Learned estimates of DFT results for possibly hypothetical materials (not calculations):

SrAlSn(11-22) surface (P-6m2, hexagonal) by ML-GGA-PBEsol → work function 3.70 eV
KCa2Nb3O9(10-10) surface (P-3m1, trigonal) by ML-r2SCAN meta-GGA → work function 2.83 eV
Y2Co2SnGeC(001) surface (Cm, monoclinic) by ML-r2SCAN meta-GGA → work function 3.45 eV
Hf3Pt2Ni3(170) surface (Cmcm, orthorhombic) by ML-r2SCAN meta-GGA → work function 4.13 eV
PtInGa(110) surface (F-43m, cubic) by ML-r2SCAN meta-GGA → work function 4.46 eV
BaSr3 (P2/m), (100) surface by ML-r2SCAN meta-GGA → work function 2.43 eV
Ti10BiBC4(131) surface (C2/m, monoclinic) by ML-r2SCAN meta-GGA → work function 3.76 eV
SmCo6N4(0001) surface (P-6m2, hexagonal) by ML-r2SCAN meta-GGA → work function 3.76 eV
CrCo2Pt9 (P4/mmm), (001) surface by ML-r2SCAN meta-GGA → work function 5.04 eV
YRuSi2(010) surface (Pnma, orthorhombic) by ML-r2SCAN meta-GGA → work function 3.90 eV
GdYGaHf3P3(10-1) surface (C2/m, monoclinic) by ML-r2SCAN meta-GGA → work function 3.68 eV
Dy15MnGa9Ir(100) surface (Cmmm, orthorhombic) by ML-r2SCAN meta-GGA → work function 3.40 eV
Au3Ge (I4/mcm), (112) surface by ML-r2SCAN meta-GGA → work function 4.81 eV
Na2AuHg(010) surface (P21/m, monoclinic) by ML-r2SCAN meta-GGA → work function 2.86 eV
Cu5Co(100) surface (Cmmm, orthorhombic) by ML-r2SCAN meta-GGA → work function 4.75 eV
chromium monogermanide(041) surface (Cmcm, orthorhombic) by ML-r2SCAN meta-GGA → work function 4.46 eV